Predictions of a model fitted to DFT for possibly hypothetical materials

ML-r2SCAN+rVV10 gives a HfS2(0001) [P-3m1]/In2Ge2O7(010) [C2/m] junction (remark: this method failed a lab check) a work of separation of 0.43 J/m^2.
ML-r2SCAN and r2SCAN+rVV10 gives Mg9Zn4Cd3S16 (Pbcm) a static dielectric constant ε0 of 8.9.
ML-G0W0 with spin-orbit coupling predicts that CaTeS3 (P21/c) has a predicted band-gap energy of 2.63 eV.
ML-r2SCAN meta-GGA predicts that the (201) surface of CaReN3 (C2/c) has a γ_surf of 0.79 J/m^2.
ML-r2SCAN+rVV10 on a learned potential's paths predicts that Cd migration by the interstitial mechanism in CdS (P63mc) (charge: 2, path: the easiest) has an Em of 0.47 eV.
ML-r2SCAN, averaged at 300 K, over all directions gives BaTiP3N8 (P-1) a direction-averaged hole mass of 7.9 m_0.
ML-r2SCAN+U predicts that CuAl4O7 (P6522) has an electron effective mass of 9.3 m_0.
ML-r2SCAN with HSE06 band edges predicts that Tm on Pt's site in PtGe2O6 (P21/c) (in the growth that favours it most) (remark: further charges may be stable) has a formation energy with the Fermi level at midgap of 2.44 eV.
ML-r2SCAN meta-GGA predicts that GaTi36O18 (P3m1) has a predicted band-gap energy of 0.00 eV.
ML-HSEsol gives Sr6Bi2Se3 (C2/m) an enthalpy of formation of -1.61 eV atom⁻¹.
ML-r2SCAN+rVV10 predicts that the (10-11) surface of NbAl2C3 (P3) has a γ_surf of 1.67 J/m^2.
ML-r2SCAN+rVV10 predicts that LuMnBi2 (P21/m) has a predicted band-gap energy of 0.00 eV.
ML-HSE06 hybrid DFT predicts that Mn9H10O3 (P6322) has a predicted band-gap energy of 2.38 eV.
an ML model of a learned potential predicts that amorphous Ge44Ga18Te19Se19 has a volumetric mass density of 4.96 g cm⁻³.
ML-r2SCAN+rVV10 predicts that amorphous Ca0.66Si0.14Ta0.12Nb0.08O1.44 (remark: a learned potential made the glass) has a formation energy of -3.21 eV atom⁻¹.
ML-r2SCAN meta-GGA gives ordered Mg0.5Zn4.5Cu (P6/mmm) a plasma energy ħω_p of 6.38 eV.
ML-r2SCAN+rVV10 gives the (001) surface of Li3TaSe4 (I-42m) a valence band maximum below the vacuum level of 6.23 eV.
ML-r2SCAN+rVV10 with HSE06 band edges gives SiS2(010) [Ibam] on Cu3TaS4(100) [P-43m] a valence band offset Ev(SiS2) − Ev(Cu3TaS4) of -1.85 eV.
ML-r2SCAN meta-GGA predicts that Y8Si11 (Imm2) has a predicted band-gap energy of 0.00 eV.
ML-r2SCAN+rVV10 gives amorphous aluminum silicon hafnium oxynitride (Al0.56Si0.26Hf0.18O0.721N0.666) (remark: a learned potential made the glass) a Young's modulus (Y) of 177 GPa.
ML-r2SCAN+rVV10 predicts that Fr6K4Sn3Se2I18Cl12 (C2/c) has an electron effective mass of 1.05 m_0.
ML-r2SCAN meta-GGA predicts that TaPd2Se3 (P41) has a room-temperature resistivity of 157 micro-ohm cm.
ML-r2SCAN meta-GGA predicts that the (20-1) surface of Ac3ZnGe (C2/m) has a γ_surf of 0.68 J/m^2.
ML-r2SCAN meta-GGA predicts that amorphous Fe0.71Co0.18B0.07Ti0.04 (remark: a learned potential made the glass; the modulus is about 15% above a fully relaxed glass's) has a Young's modulus (Y) of 152 GPa.